| crystal | symmetry | system | functional | result |
|---|---|---|---|---|
| Ca3Al3AsSi2O14 | P321 | - | ML-r²SCAN | longitudinal piezoelectric g constant maximised over direction 40 mV m/N |
| ScY2Te4 | Cmcm | - | ML-r2SCAN+rVV10 | reflectivity (550 nm) 30.5 % |
| ZnCd7Te8 | F-43m | 300 K | ML-r2SCAN+rVV10 | median mean free path of heat-carrying phonons 126 nm |
| Cd3SeO2 | Fdd2 | - | ML-r2SCAN+rVV10 | highest LO phonon frequency at Γ 478 cm^-1 |